Estimated by a model fitted to DFT

α-SnO, sodium–carbon complex (Na_Sn–C_Sn) by surrogate HSE06 -> association energy for (C_Sn–Na_Sn)[1+] from C_Sn[2+] + Na_Sn[1-] (energy cost of separating the pair) 1.05 eV
wurtzite ZnO, Ni_i diffusion, q=+1 by ML-estimated HSE06 -> migration barrier 0.44 eV